Estimated by a model fitted to DFT

estimated HSE06 predicts that Ga on Al's site next to La on Al's site in θ-Al2O3 has an energy lowering upon pairing, Ga_Al(0) + La_Al(+1) → Ga_Al–La_Al(+1) of 0.09 eV. surrogate HSE06 predicts that P at a Si site next to an extra, interstitial Ni atom in silicon has a binding energy with the Fermi level at the valence band's top of -0.08 eV. ML-predicted HSE06 predicts that the Re_Hf-V_O pair in HfO2 (space group Pca21) has a fixed-charge binding energy for Re_Hf(-5) + v_O(-2) → Re_Hf–v_O(-7) of 0.31 eV. ML-estimated HSE06 predicts that a complex of Cl on the Si sublattice and substitutional Ag on the Si site at nearest-neighbour separation in 3C-SiC has a binding energy of the complex formed via Ag_Si(-1) + Cl_Si(+2) → Ag_Si–Cl_Si(+1) of 2.41 eV.